Crystal  Symmetry  Method  Result
Li10Se4S  R-3m  ML-r²SCAN  average linear thermal expansivity at room temperature 24.3 ×10⁻⁶ K⁻¹
LaZrNi2As2  P-3m1  ML-r2SCAN, quasi-harmonic to first order  average linear CTE at room temperature (r2SCAN) 11.1 ×10⁻⁶ K⁻¹
monoclinic Cu10 Ge6 Pt5 Si3  P2/m  ML-r²SCAN  average linear thermal expansivity at room temperature 13.6 ×10⁻⁶ K⁻¹
tetragonal Hf2 Rh2 Sb1 Sn1  P4̄m2  ML-r2SCAN, quasi-harmonic to first order  average linear CTE at room temperature (r2SCAN) 7.6 ×10⁻⁶ K⁻¹
hexagonal Hf2 Te1  P6₃/mmc  ML-r2SCAN, quasi-harmonic to first order  average linear CTE at room temperature (r2SCAN) 8.0 ×10⁻⁶ K⁻¹
tetragonal Be1 Hg3 Se4  I4̄2m  ML-r2SCAN, quasi-harmonic to first order  average linear CTE at room temperature (r2SCAN) 6.7 ×10⁻⁶ K⁻¹
AlAs7  P-43m  ML-r²SCAN  average linear thermal expansivity at room temperature 7.4 ×10⁻⁶ K⁻¹
HfZrMnFe  F-43m  ML-r2SCAN, quasi-harmonic to first order  average linear CTE at room temperature (r2SCAN) 10.9 ×10⁻⁶ K⁻¹
orthorhombic Bi6 Hg1 Sn1 Sr9  Pmm2  ML-r2SCAN+rVV10  average linear thermal expansivity at room temperature 15.7 ×10⁻⁶ K⁻¹
orthorhombic Cu1 Hf2 N4 Sc1  Cmmm  ML-r2SCAN, quasi-harmonic to first order  average linear CTE at room temperature (r2SCAN) 8.0 ×10⁻⁶ K⁻¹
tetragonal C3 Ga8 N4  P4/mmm  ML-r²SCAN  average linear thermal expansivity at room temperature 6.8 ×10⁻⁶ K⁻¹
orthorhombic Ag6 Al2 Si1  Imm2  ML-r2SCAN, quasi-harmonic to first order  average linear CTE at room temperature (r2SCAN) 19.6 ×10⁻⁶ K⁻¹
rhombohedral Bi2 La3 O9 Sc1  R3̄  ML-r²SCAN  average linear thermal expansivity at room temperature 7.2 ×10⁻⁶ K⁻¹
rhombohedral Ir2 Pd1 Y4  R3̄m  ML-r2SCAN, quasi-harmonic to first order  average linear CTE at room temperature (r2SCAN) 9.5 ×10⁻⁶ K⁻¹
Sr14BiTe2As7  I4/mmm  ML-r²SCAN  average linear thermal expansivity at room temperature 15.2 ×10⁻⁶ K⁻¹
hexagonal Nb1 Ni2 W1  P6̄m2  ML-r2SCAN, quasi-harmonic to first order  average linear CTE at room temperature (r2SCAN) 7.7 ×10⁻⁶ K⁻¹
hexagonal Al3 Ir1  P6₃/mmc  ML-r²SCAN  average linear thermal expansivity at room temperature 8.6 ×10⁻⁶ K⁻¹
V5B12  R-3m  ML-r²SCAN  average linear thermal expansivity at room temperature 5.3 ×10⁻⁶ K⁻¹
tetragonal C2 Mn1 Ru1 Y1  I4̄m2  ML-r2SCAN, quasi-harmonic to first order  average linear CTE at room temperature (r2SCAN) 7.2 ×10⁻⁶ K⁻¹
trigonal C2 Fe1 W5  P3̄m1  ML-r2SCAN, quasi-harmonic to first order  average linear CTE at room temperature (r2SCAN) 5.5 ×10⁻⁶ K⁻¹
FeCo3  Fm-3m  ML-r2SCAN, quasi-harmonic to first order  average linear CTE at room temperature (r2SCAN) 9.1 ×10⁻⁶ K⁻¹
rhombohedral Mg1 Ni1 O1 Se1  R3̄c  ML-r2SCAN, quasi-harmonic to first order  average linear CTE at room temperature (r2SCAN) 13.9 ×10⁻⁶ K⁻¹
triclinic LiH₂C₅O₄  P1̄  ML-r2SCAN, quasi-harmonic to first order  average linear CTE at room temperature (r2SCAN) 18.3 ×10⁻⁶ K⁻¹
hexagonal Co9 Mo8 Nb8 W3  P6̄m2  ML-r²SCAN  average linear thermal expansivity at room temperature 6.6 ×10⁻⁶ K⁻¹